Estimated by a model fitted to DFT

Q: What does estimated HSE06 give for substitutional scandium on the silicon sublattice beside gold at a silicon site in 4H-SiC (P63mc)?
A: The binding energy (positive if they attract) (Fermi level at the conduction band's bottom) is -0.88 eV.

Task: estimate the ML-HSE06 result for one Li atom in an interstitial position adjacent to one P atom in place of a host Se atom in 2H-WSe2.
Answer: binding energy (positive if they attract) (between neutral defects) 1.87 eV

Q: What does ML-HSE06 give for the first-neighbour pair formed by the W-on-Ga substitution and the In-on-Ga substitution in wurtzite GaN (P63mc)?
A: The energy lowering upon pairing, In_Ga(0) + W_Ga(0) → In_Ga–W_Ga(0) is 0.05 eV.

Task: estimate the ML-HSE06 result for the In-on-Al substitution directly beside Fe on the Al sublattice in wurtzite AlN.
Answer: binding energy in the neutral charge state 0.01 eV

Q: What does ML-estimated HSE06 give for a nearest-neighbor pair of F in place of one O atom and Cd replacing a Ga atom in β-Ga2O3 (C2/m)?
A: The equilibrium binding energy at the host's own trapped hole's level is 0.09 eV.

Task: estimate the surrogate HSE06 result for the Mg_Si-Te_O complex in α-quartz SiO2.
Answer: charge-conserving binding energy for Mg_Si(+1) + Te_O(+2) → Mg_Si–Te_O(+3) 6.85 eV

Q: What does ML-estimated HSE06 give for a complex of La on the In site and Lu at an In site in bixbyite In2O3 (Ia-3)?
A: The reaction energy gain for La_In(+1) + Lu_In(0) → La_In–Lu_In(+1) is 0.1 eV.

Task: estimate the surrogate HSE06 result for a complex of an empty Hf lattice site and In on the Hf sublattice at nearest-neighbour separation in monoclinic HfO2.
Answer: binding energy for In_Hf(0) + v_Hf(+1) → In_Hf–v_Hf(+1) 0.71 eV

Q: What does surrogate HSE06 give for Be substituting for Al paired with a single Fe atom replacing Al at nearest-neighbour distance in theta-Al2O3?
A: The binding energy (positive if they attract) (Be_Al(-1) + Fe_Al(-1) → Be_Al–Fe_Al(-2)) is -0.4 eV.

Task: estimate the ML-predicted HSE06 result for one Fe atom in place of a host Si atom with F on the O sublattice as its nearest neighbour in Si2N2O (Cmc21).
Answer: binding energy in the neutral charge state 5.02 eV

Task: estimate the surrogate HSE06 result for a single Ag atom replacing In paired with substitutional W on the Ga site at nearest-neighbour distance in InGaZnO4 (P2/m) (an ordered alloy).
Answer: association energy for Ag_In(-2) + W_Ga(+2) → Ag_In–W_Ga(0) 1.35 eV

Task: estimate the ML-estimated HSE06 result for P on Sn's site next to Y on Sn's site in litharge-type SnO.
Answer: binding energy (positive if they attract) (Fermi level at mid-gap) 0.25 eV